| Crystal | Symmetry | Method | Optical reflectivity R at 650 nm [%] |
|---|---|---|---|
| Cu4AlGe | F-43m | ML-r²SCAN | 73.7 |
| Ca₂Sn₂Bi | #71 | ML-r2SCAN+rVV10 | 55.3 |
| Hf3Ru2As4 | C2/m | ML-r²SCAN | 50.7 |
| CaY₂Sn₆ | #191 | ML-r²SCAN | 65.0 |
| Ca₂Ni₄RuGe₃ | #115 | ML-r²SCAN | 61.1 |
| La₂Pd₂Pt₆P | #38 | ML-r²SCAN | 59.6 |
| Ti2NbGa3 | Cmmm | ML-r²SCAN | 50.1 |
| Mg₅Zn₅InSb₃O₃ | #187 | ML-r²SCAN | 47.1 |
| Ga₃Fe₆Ag₈SnGe₃ | #47 | ML-r²SCAN | 61.9 |
| LaRh3Pt2 | P6/mmm | ML-r²SCAN | 67.2 |
| SrIn₆Zr₂ | #123 | ML-r²SCAN | 61.6 |
| TiFe₂Ga₂B | #123 | ML-r²SCAN | 48.4 |